{"formula": "monoclinic PuH2CAs2O6", "sg": "C2/m, No. 12", "xc": "ML-r²SCAN+U", "mean phonon frequency [cm-1]": 597}